{"formula": "Tc3Ti/amorphous SiO2 stack", "xc": "ML-r2SCAN", "remark": "a learned potential made the glass; this method failed a lab check", "gate electrode EWF [eV]": 4.08}
{"formula": "TcMo/amorphous ZrO2 stack", "xc": "ML-r2SCAN", "remark": "a learned potential made the glass; this method failed a lab check", "gate electrode EWF [eV]": 4.10}
{"formula": "crystalline VRh/amorphous HfO2 stack", "xc": "ML-r2SCAN", "remark": "a learned potential made the glass; this method failed a lab check", "gate electrode EWF [eV]": 4.17}
{"formula": "crystalline Mg3Ti on amorphous ZrO2", "xc": "ML-r2SCAN", "remark": "a learned potential made the glass; this method failed a lab check", "gate electrode EWF [eV]": 3.51}
{"formula": "Y3Ga/amorphous HfO2 stack", "xc": "ML-r2SCAN", "remark": "a learned potential made the glass; this method failed a lab check", "gate electrode EWF [eV]": 3.27}
{"formula": "crystalline Nb3TiC4/amorphous HfO2 stack", "xc": "ML-r2SCAN", "remark": "a learned potential made the glass; this method failed a lab check", "gate electrode EWF [eV]": 4.23}
{"formula": "Zn3Ta/amorphous ZrO2 stack", "xc": "ML-r2SCAN", "remark": "a learned potential made the glass; this method failed a lab check", "gate electrode EWF [eV]": 3.92}
{"formula": "WZr on amorphous ZrO2 with 7 O/nm² between them", "xc": "ML-r2SCAN", "remark": "a learned potential made the glass; this method failed a lab check", "gate electrode EWF [eV]": 3.68}
{"formula": "FeMo/amorphous Al2O3 stack", "xc": "ML-r2SCAN", "remark": "a learned potential made the glass; this method failed a lab check", "gate electrode EWF [eV]": 4.09}
{"formula": "CaIn/amorphous HfO2 stack", "xc": "ML-r2SCAN", "remark": "a learned potential made the glass; this method failed a lab check", "gate electrode EWF [eV]": 3.28}
{"formula": "SbW/amorphous ZrO2 stack, with 7 O/nm² at the interface", "xc": "ML-r2SCAN", "remark": "a learned potential made the glass; this method failed a lab check", "gate electrode EWF [eV]": 4.76}
{"formula": "W3Ga/amorphous ZrO2 stack", "xc": "ML-r2SCAN", "remark": "a learned potential made the glass; this method failed a lab check", "gate electrode EWF [eV]": 4.10}